Machine-learning estimates for materials that may not exist

crystal & space group & case & method & remark & formation energy for E$_{F}$ in the middle of the band gap [eV] \\
\hline
Zn$_{2}$SnSiAs$_{4}$ & No. 82 & substitutional vanadium on the zinc site, at the chemical potential limit most favorable to the defect & ML-r2SCAN with HSE06 band edges & further charges may be stable & 1.3 \\
MgHg$_{7}$Se$_{8}$ (magnesium mercury selenide) & No. 216 & Se$_{i}$, at the chemical potential limit most favorable to the defect & ML-r2SCAN with HSE06 band edges & further charges may be stable & 1.1 \\
AgMg2AlS4 & I-42m & Mg on Al's site, in the growth that favours it most & ML-r2SCAN+rVV10 with HSE06 band edges & further charges may be stable & 0.4 \\
SrZn(CO$_{3}$)$_{2}$ & No. 148 & Na$_{Sr}$, at the chemical potential limit most favorable to the defect & ML-r2SCAN with HSE06 band edges & further charges may be stable & -0.6 \\